AgSnN6F9 (P1) by ML-r2SCAN and r2SCAN+rVV10 -> electronic part of the relative permittivity (ε_el) 2.16
Li2B6O9F2 (Cc, No. 9) by ML-HSE -> electronic part of the relative permittivity (ε_el) 2.18
Y5V2O12 (C2, No. 5) by ML-r2SCAN+U and HSE06 -> electronic part of the relative permittivity (ε_el) 4.37
AgPbZrVO6 (R3m) by ML-r²SCAN -> electronic contribution to the dielectric constant from r2SCAN 6.46
Cs4ThMo4O16 (P2/c, No. 13) by ML-r²SCAN -> electronic part of the relative permittivity (ε_el) 3.06
In2SeTe2 (Cm, No. 8) by ML-r²SCAN -> electronic contribution to the dielectric constant from r2SCAN 7.95
Ac2NBr3 (Ibam) by ML-r²SCAN -> electronic part of the relative permittivity (ε_el) 4.24
Ca2In2O5 (P-3m1, No. 164) by ML-r²SCAN -> electronic contribution to the dielectric constant from r2SCAN 3.86
CaMnSi(VCl4)3 (Cc, No. 9) by ML-HSE -> electronic part of the relative permittivity (ε_el) 3.19
Eu2HgSi2O7 (P-421m, No. 113) by ML-HSE -> electronic part of the relative permittivity (ε_el) 3.39
CaMg2Zr3Ti3O15 (C2/c, No. 15) by ML-r²SCAN -> electronic contribution to the dielectric constant from r2SCAN 4.48
ordered Al3.5Ga0.5Te6Au (I-4, No. 82) by ML-HSE -> electronic part of the relative permittivity (ε_el) 7.78
Al4ZrO8 (C2/m, No. 12) by ML-r²SCAN -> electronic part of the relative permittivity (ε_el) 3.19
Han blue (BaCuSi4O10) by ML-r2SCAN and HSE06 -> electronic part of the relative permittivity (ε_el) 2.56
Fe2ScTe3 (R3m, No. 160) by ML-r2SCAN and r2SCAN+rVV10 -> electronic part of the relative permittivity (ε_el) 13.9
Cs3Rb3ZrSe3O11 (I-4m2, No. 119) by ML-HSE -> electronic part of the relative permittivity (ε_el) 2.70
Ca3Mn11Co4C6O40 (C2221, No. 20) by ML-HSE -> electronic part of the relative permittivity (ε_el) 5.22
Cd5TeS4 (P3m1) by ML-r2SCAN and r2SCAN+rVV10 -> electronic part of the relative permittivity (ε_el) 6.10
CaMg3C8O16 (C2/m) by ML-r²SCAN -> electronic contribution to the dielectric constant from r2SCAN 2.55
melilite-type Sr2MgGe2O7 by ML-HSE -> electronic part of the relative permittivity (ε_el) 2.80
SrCaMnGaO5 (C2) by ML-r2SCAN+U and HSE06 -> electronic part of the relative permittivity (ε_el) 3.90
Mg2GaSbP4 (Pmn21, No. 31) by ML-r²SCAN -> electronic part of the relative permittivity (ε_el) 8.02
In5Ga5SbAsP8 (I-4) by ML-r²SCAN -> electronic contribution to the dielectric constant from r2SCAN 10.8
barium metavanadate (Pmma, No. 51) by ML-HSE -> electronic part of the relative permittivity (ε_el) 4.15